Estimates, from a fitted model

For each compound: ML-estimated energy gap [eV]; ML-estimated Young's modulus E [GPa]; ML-estimated formation enthalpy [eV atom⁻¹]; ML-estimated fusion temperature [K]
Pb1.4Ca0.6Ti4O9F2 3.2, 146, -3.04, 1600
Co3O20Sb6Si 2.3, 210, -1.72, 1600
Y7O4.75S0.25F11 7.1, 151, -4.27, 1900
Na2Zn0.85Cd0.15Ge2Se6 2.4, 31.6, -0.71, 840
Na2O3Sn2 2.4, 49.3, -1.59, 1000
La3InSi0.005Ge0.495S7 2.6, 72, -1.85, 1600
Ca3.2Eu0.8Te3O10 (I4/mmm, no. 139) 2.7, 84, -2.37, 1400
Mo0.69W0.31S1.34Se0.66 1.8, 94, -0.88, 1500